rhombohedral NaAgCl₂ (space group No. 166), point defect Pt_Ag by ML-r2SCAN, against HSE06's band edges → distance of the deepest charge transition level from the closer band edge 1.6 eV
cubic copper niobium selenide (space group No. 215), point defect Na_Cu by ML-r2SCAN, against HSE06's band edges → distance of the deepest charge transition level from the closer band edge 0.36 eV
triclinic Ge₄SeS₃ (space group No. 2), point defect Pd_Ge by ML-r2SCAN+rVV10, against HSE06's band edges → distance of the deepest charge transition level from the closer band edge 0.5 eV
rhombohedral Sn₃GeTe₄ (space group No. 160), point defect Hᵢ by ML-r2SCAN+rVV10, against HSE06's band edges → distance of the deepest charge transition level from the closer band edge 0.10 eV
hexagonal gallium nitride (space group No. 186), point defect Zr_Ga by ML-r2SCAN, against HSE06's band edges → distance of the deepest charge transition level from the closer band edge 0.33 eV
orthorhombic ZrSnO₄ (space group No. 65), point defect Cuᵢ by ML-r2SCAN, against HSE06's band edges → distance of the deepest charge transition level from the closer band edge 1.4 eV
IrO2 (space group P21/c), Li on Ir's site by ML-r2SCAN, against HSE06's band edges → distance of the deepest charge transition level from the closer band edge 0.40 eV
cubic HgCo₂S₄ (space group No. 227), point defect Mn_Co by ML-r2SCAN+rVV10, against HSE06's band edges → distance of the deepest charge transition level from the closer band edge 0.6 eV
Hf3ZrO8 (space group P-1), interstitial S by ML-r2SCAN, against HSE06's band edges → distance of the deepest charge transition level from the closer band edge 2.7 eV
orthorhombic BaYScTe₄ (space group No. 62), point defect Ge_Te by ML-r2SCAN+rVV10, against HSE06's band edges → distance of the deepest charge transition level from the closer band edge 0.46 eV
rhombohedral NaSc(CO₃)₂ (space group No. 148), point defect B_C by ML-r2SCAN, against HSE06's band edges → distance of the deepest charge transition level from the closer band edge 2.1 eV
Be2SiO4 (space group Pnma), interstitial Be by ML-r2SCAN, against HSE06's band edges → distance of the deepest charge transition level from the closer band edge 3.0 eV
Ca3Ta2Pb4O14 (space group Aem2), Zn on O's site by ML-r2SCAN, against HSE06's band edges → distance of the deepest charge transition level from the closer band edge 0.8 eV
tetragonal scandium vanadate (space group No. 88), point defect Ti_V by ML-r2SCAN, against HSE06's band edges → distance of the deepest charge transition level from the closer band edge 0.9 eV
tetragonal germanium disulfide (space group No. 122), point defect Neᵢ by ML-r2SCAN, against HSE06's band edges → distance of the deepest charge transition level from the closer band edge 0.9 eV
tetragonal InAlSb₂ (space group No. 115), point defect Zn_Sb by ML-r2SCAN+rVV10, against HSE06's band edges → distance of the deepest charge transition level from the closer band edge 0.37 eV
monoclinic Cu₂CdSnSe₂S₂ (space group No. 5), point defect Nᵢ by ML-r2SCAN, against HSE06's band edges → distance of the deepest charge transition level from the closer band edge 0.27 eV
Zn2Mo3O8 (space group P63mc), V on Mo's site by ML-r2SCAN, against HSE06's band edges → distance of the deepest charge transition level from the closer band edge 1.4 eV
tetragonal Cu₂GaAlTe₄ (space group No. 82), point defect Hᵢ by ML-r2SCAN, against HSE06's band edges → distance of the deepest charge transition level from the closer band edge 0.6 eV
rhombohedral Te₇O₆F₃₀ (space group No. 148), point defect Se_Te by ML-r2SCAN+rVV10, against HSE06's band edges → distance of the deepest charge transition level from the closer band edge 1.3 eV
Mg2Cd2Te3S (space group C2), interstitial Ge by ML-r2SCAN, against HSE06's band edges → distance of the deepest charge transition level from the closer band edge 1.0 eV
orthorhombic Ag₂SnTe₂Se (space group No. 36), point defect Hᵢ by ML-r2SCAN+rVV10, against HSE06's band edges → distance of the deepest charge transition level from the closer band edge 0.15 eV
monoclinic SiTeS (space group No. 14), point defect Cᵢ by ML-r2SCAN+rVV10, against HSE06's band edges → distance of the deepest charge transition level from the closer band edge 1.2 eV
monoclinic Cd₂RuCl₆ (space group No. 12), point defect Hᵢ by ML-r2SCAN+rVV10, against HSE06's band edges → distance of the deepest charge transition level from the closer band edge 1.5 eV
rhombohedral Sc₃GaO₆ (space group No. 148), point defect Pᵢ by ML-r2SCAN, against HSE06's band edges → distance of the deepest charge transition level from the closer band edge 3.2 eV
tetragonal CuZn₂GaTe₄ (space group No. 121), point defect Nd_Te by ML-r2SCAN, against HSE06's band edges (remark: 4f levels left out) → distance of the deepest charge transition level from the closer band edge 0.7 eV
orthorhombic In₃O₄ (space group No. 62), point defect Mn_In by ML-r2SCAN, against HSE06's band edges → distance of the deepest charge transition level from the closer band edge 0.6 eV
monoclinic C₆H₆Br₂O₃ (space group No. 15), point defect Nᵢ by ML-r2SCAN, against HSE06's band edges → distance of the deepest charge transition level from the closer band edge 1.8 eV
monoclinic barium orthotitanate (space group No. 14), point defect Naᵢ by ML-r2SCAN, against HSE06's band edges → distance of the deepest charge transition level from the closer band edge 1.1 eV
monoclinic Cd₄ZnBe₃S₈ (space group No. 5), point defect Fe_Cd by ML-r2SCAN+rVV10, against HSE06's band edges → distance of the deepest charge transition level from the closer band edge 1.0 eV
LuIn3N4 (space group Cm), interstitial Co by ML-r2SCAN, against HSE06's band edges → distance of the deepest charge transition level from the closer band edge 0.39 eV
cubic Ga₄Sb₃As (space group No. 215), point defect Cuᵢ by ML-r2SCAN+rVV10, against HSE06's band edges → distance of the deepest charge transition level from the closer band edge 0.08 eV